# Estimates from a network trained on simulations for possibly hypothetical materials

ML-DFT-r2SCAN gives Ca6N3HBr2 [P-3m1] a distance to the next valence band of 0.00 eV.

ML-DFT-r2SCAN gives BaZn(SeO3)2 [Pnma] a distance to the next valence band of 0.00 eV.

ML-r2SCAN+rVV10 predicts that C8H16Br2Al8Zn [C2/m] has a distance to the next valence band of 0.02 eV.

ML-r2SCAN+rVV10 gives ordered Zn0.5Cd0.5Te0.25Se0.75 [C2] a distance to the next valence band of 0.01 eV.